Values estimated by a neural network for possibly hypothetical materials

With ML-r2SCAN shifted to the HSE06 gap, we obtain for Mn2S3 (manganese(III) sulfide) [R-3, rhombohedral] an optical anisotropy Δn in the long-wavelength limit of 0.22.
With ML-DFT (r2SCAN), we obtain for Ba3Ta8B12Mo4 [P6/mmm, hexagonal] a largest magnetic moment from the spin density integrated over an atomic sphere of 0.2 μB.
Calculations on CaSrPt10 [Pmmm, orthorhombic] with ML-DFT (r2SCAN) yield a reflectance at a wavelength of 633 nm of 66 %.
Calculations on CuNi4Rh3 [Imma, orthorhombic] with ML-DFT (r2SCAN) yield a mean ε2 over 800–2500 nm (interband only, no Drude term) of 66.
Calculations on ZnSnSb2 (zinc tin antimonide) [R3m, rhombohedral] with ML-r2SCAN+rVV10 yield a cohesive energy Ec of 2.7 eV/atom.
Calculations on NbNi2Rh [P4/mmm, tetragonal] with ML-DFT (r2SCAN) yield a N(EF) with SOC of 0.24 per eV per atom.
With ML-r2SCAN+rVV10, we obtain for SrLaPd2Sb2 [I4/mcm, tetragonal] a volume-normalised absorption cross-section of a small spherical particle in water over 700–1350 nm of 7.4 μm²/μm³.
Calculations on Li12Ag4Sn3Pd2 [P321, trigonal] with ML-r2SCAN+rVV10 yield a Young's modulus of 57 GPa.
With ML-DFT (r2SCAN), we obtain for LaAlTeO6 [P-31c, trigonal] a universal elastic anisotropy index of 0.7.
With ML-r2SCAN+rVV10, we obtain for Er2Ag3AuBi4 [C2, monoclinic] an ε2^inter(1.5 eV) of 28.
With ML-r2SCAN+U shifted to the HSE06 gap, we obtain for NiMn3Sn2(NpO4)6 [P1, triclinic] an optical anisotropy Δn in the long-wavelength limit of 0.16.
With ML-r2SCAN+rVV10, we obtain for the ZnTiO3(10-14) (R-3)/Nb2O5(100) (C2/c) interface a minimum atom–atom distance between film and substrate of 2.0 angstrom.